According to an ML model of a dielectric-dependent hybrid + spin-orbit coupling, the β-AlxIn1−xGaO3 (x = 0.75)/β-(AlxGa1−x)2O3 (x = 0.375) interface, pseudomorphic on β-Al1.5Ga0.5O3(−201) (remark: this method failed a lab check) has a conduction band discontinuity ΔE_c (positive if higher in β-Al0.75Ga1.25O3) of 0.17 eV. According to ML-HSE06 hybrid DFT, zinc aluminum phosphide (ZnAl14P16) (I-42m, no. 121) has an electronic dielectric constant of 7.55. According to ML-r2SCAN+rVV10, YTeI (Pmmn, no. 59) has a modulus of elasticity in shear of 13.6 GPa. At the ML-r2SCAN+rVV10 level, AmI2 (P21/c) (at 300 K) shows an isotopically pure lattice thermal conductivity of 0.60 W/m-K. At the ML-r2SCAN and HSE06 level, radium lanthanum ruthenium oxide (Ra2LaRuO6) (C2/m, no. 12) shows a static dielectric constant of 28.3. At the ML-r2SCAN+rVV10 level, Te0.49Ta0.26Zr0.21La0.04O2.11 glass (remark: a learned potential made the glass) shows an E_form of -2.28 eV per atom. At the ML-r2SCAN with HSE06 band edges level, ZrCr2 on GaAs(110) (remark: this method failed a lab check) shows an n-type Schottky barrier of 0.47 eV. At the ML-HSE06 on a learned potential's paths level, V_Cu migration in Cu2ZnBO4 (Pmn2_1, no. 31) (ion charge: 1, path: the easiest) shows a migration barrier of 0.59 eV. At the ML-r2SCAN meta-GGA level, Al4SbO4(AsO4)3 (P-4m2, no. 115) shows a bulk elastic modulus of 156 GPa. According to ML-r2SCAN meta-GGA, Mn3Rh3Zn (Cmcm) has a free-carrier plasma frequency of 2.88 eV. At the ML-r2SCAN+rVV10 level, Al0.82Zn0.12In0.06O1.44 glass (remark: a learned potential made the glass) shows an E_form of -2.96 eV per atom. According to ML-HSE06 + spin-orbit coupling, the InxAl1−xP (x = 0.5625)/AlxGa1−xAs (x = 0.6875) interface, pseudomorphic on In0.9375Ga0.0625P(110) (remark: this method failed a lab check) has a conduction band discontinuity ΔE_c (positive if higher in Al0.6875Ga0.3125As) of 0.07 eV.